Estimates for ideal, clean interfaces

Formula	Functional	Work of separation [J/m^2]
C2/m Ni3Sn4 (100)/Cmcm CrB (021) interface	ML-predicted r²SCAN+rVV10	3.47